{"compound": "Ag3Au6Ba2", "space_group": "P-62m", "method": "ML-r2SCAN", "intensity reflection coefficient at 633 nm [%]": 58.4}
{"compound": "ZrSiAs", "space_group": "Cmmm", "method": "ML-r2SCAN", "intensity reflection coefficient at 633 nm [%]": 46.1}
{"compound": "AgMg6Sc3", "space_group": "P2_1/m", "method": "ML-r2SCAN", "intensity reflection coefficient at 633 nm [%]": 62.4}
{"compound": "In2PdZr6", "space_group": "P-62m", "method": "ML-r2SCAN", "intensity reflection coefficient at 633 nm [%]": 54.3}
{"compound": "Sr6YZn11Si3Pd6", "space_group": "Cm", "method": "ML-r2SCAN", "intensity reflection coefficient at 633 nm [%]": 58.9}
{"compound": "Ti2V9P6Pb4", "space_group": "P6mm", "method": "ML-r2SCAN", "intensity reflection coefficient at 633 nm [%]": 52.6}
{"compound": "Au14Al8ZrY", "space_group": "C2/m", "method": "ML-r2SCAN", "intensity reflection coefficient at 633 nm [%]": 65.2}
{"compound": "Pt12Cu8Ga5Zn15", "space_group": "I4/mmm", "method": "ML-r2SCAN", "intensity reflection coefficient at 633 nm [%]": 68.3}
{"compound": "BaGeIn2Sn", "space_group": "Imm2", "method": "ML-r2SCAN", "intensity reflection coefficient at 633 nm [%]": 56.8}
{"compound": "Zn2ScY3", "space_group": "C2", "method": "ML-r2SCAN", "intensity reflection coefficient at 633 nm [%]": 52.4}
{"compound": "MnCuTe", "space_group": "Pmn2_1", "method": "ML-r2SCAN", "intensity reflection coefficient at 633 nm [%]": 43.1}
{"compound": "GaNiMn", "space_group": "P-62m", "method": "ML-r2SCAN", "intensity reflection coefficient at 633 nm [%]": 54.3}